Rough figures, taken from calculations and perturbed at random

Zr on the Si sublattice as a nearest neighbour of substitutional Zr on the Si site in α-quartz SiO2 was studied in approximate HSE06, where its transition level above valence band (0/-1) equals 6.54 eV. Within approximate HSE06, an O vacancy in wurtzite BeO (P63mc) is found to have a thermodynamic +2/+1 level above the valence band of 3.65 eV. The first-neighbour pair formed by Ti occupying one Hf site and the Mg-on-Hf substitution in HfZrO4 (Pc) (an ordered alloy) was studied in approximate HSE06, where its -3/-4 ionization level above the VBM equals 5.4 eV. Within approximate HSE06, N on P's site next to a vacancy of In in ZB InP (remark: N_P–v_In can rearrange into a lower defect) is found to have a thermodynamic charge transition level (-2/-3) from the valence band of 0.84 eV. C in place of one As atom next to O substituting for As in zinc-blende AlAs was studied in approximate HSE06, where its binding energy with pair and constituents neutral equals 2.12 eV. Interstitial B atoms in Ni (fcc) was studied in approximate r2SCAN, where its migration energy (in all three dimensions) equals 1.82 eV. Within approximate HSE06, one Zr atom in place of a host Hf atom next to the H_i defect in ferroelectric orthorhombic HfO2 is found to have a complex binding energy, Zr_Hf(0) + H_i(-1) → Zr_Hf–H_i(-1) of 0.36 eV. Within approximate HSE06, the nearest-neighbour pair of substitutional Be on the Ga site and In occupying one Ga site in cubic GaAs is found to have a binding energy with pair and constituents neutral of 0.16 eV. The -3 state of vacancy-mediated B_In (V_In partner) in bixbyite In2O3 was studied in approximate r2SCAN, where its energy barrier for diffusion (excluding formation) (in all three dimensions) equals 2.27 eV. Within approximate HSE06, a single Be atom replacing Ga adjacent to the N-on-O substitution in β-Ga2O3 is found to have a binding energy associated with Be_Ga(-1) + N_O(-1) → Be_Ga–N_O(-2) of -0.99 eV. Interstitial H next to interstitial H in quartz-type GeO2 was studied in approximate HSE06, where its +2/0 ionization level above the VBM equals 3.5 eV. Na atom at an interstitial site [+1] in SiC (F-43m) (3C) was studied in approximate HSE06, where its migration energy (in all three dimensions) equals 2.62 eV. Within approximate HSE06, the Cl_O substitutional defect and substitutional Ag on the Zn site side by side in zincite (ZnO) is found to have a binding energy (positive if they attract) (Ag_Zn(0) + Cl_O(+1) → Ag_Zn–Cl_O(+1)) of 0.26 eV. Within approximate r2SCAN, W(i), q = +3 in litharge-type SnO (unpaired electrons: 1) (remark: r2SCAN's barrier changed by +0.41 eV from the smaller supercell to the larger, so it may not be converged in the cell's size) is found to have a migration barrier (within the (0 0 1) plane) of 2.29 eV. Within approximate HSE06, a complex of carbon in place of one silicon atom and phosphorus substituting for germanium in SiGe, ordered as zinc blende (the real alloy is random) (remark: C_Si–P_Ge(+1) can rearrange into a lower defect; C_Si–P_Ge(0) can rearrange into a lower defect) is found to have a +1/0 ionization level above the VBM of 0.28 eV. A complex of substitutional fluorine on the oxygen sublattice and nitrogen in place of one oxygen atom in cubic Y2O3 was studied in approximate HSE06 (remark: F_O–N_O(+5) may not be converged), where its transition level above valence band (+5/+3) equals 1.13 eV.